# A fitted model's guesses

[ML-HSE06 + spin-orbit coupling] junction between InxAl1−xP (x = 0.875) and In0.375Al0.3125Ga0.3125As on a (001) In0.3125Al0.6875Sb substrate (remark: this method failed a lab check): electron barrier from the first layer into the second = -0.16 eV
[ML-r2SCAN with HSE06's shift] amorphous Hf46W29Y25 oxide (remark: a learned potential made the glass; this method failed a lab check): estimated Tauc gap = 4.27 eV
[ML-r2SCAN+D3] non-crystalline S52As26Ge22 (remark: a learned potential made the glass): estimated gap without tail states = 1.95 eV
[ML-r2SCAN+rVV10] Pd5Cd5Sb (space group I4mm): bulk modulus = 120 GPa
[ML-r2SCAN] W2MnRh3 (space group Cm): shear modulus = 117 GPa
[ML-r2SCAN] Ga2Te4As3S8 (space group P2_13), calculated at 300 K: isotopically pure lattice thermal conductivity = 0.46 W/(m K)
[ML-r2SCAN+rVV10] MgSn2Se4 (space group R3m): formation energy = -0.66 eV/atom
[ML-r2SCAN+rVV10] non-crystalline Se61Sb33Ag6 (remark: a learned potential made the glass): Young's modulus = 21.0 GPa
[ML-r2SCAN+rVV10] non-crystalline SiO2-Y2O3-BaO-ZrO2 (26.7 mol% BaO, 21.2 mol% Y2O3 and 9.7 mol% ZrO2, balance SiO2) (remark: a learned potential made the glass): density = 4.44 g/cm³
[ML-r2SCAN] AgTbSnS3 (space group Cmcm): electron effective mass = 0.59 m_e
[an ML model of the study of adsorption in HSE06 (starting from r2SCAN's structures)] Rh3IrPt4(112) surface (space group I4/mmm): adsorption energy of H by HSE06 = -0.75 eV
[ML-HSE06] RbPt2S3 (space group R-3m), hydrogen interstitial (H_i) (remark: further charges may be stable): transition level above valence band (+1/0) = 1.12 eV